Estimates, from a fitted model

CuYb(PS3)2 has a room-temperature ML-estimated bandgap of 0.54 electron volts.

NdBiTe2BrCl has a room-temperature ML-estimated melting temperature T_m of 1023 kelvins.

Ag13.92Na0.08Fe4O13 has a room-temperature ML-estimated average atomic volume of 14.3 Å^3.

Na7PN4 has a room-temperature ML-estimated average atomic volume of 14.6 Å^3.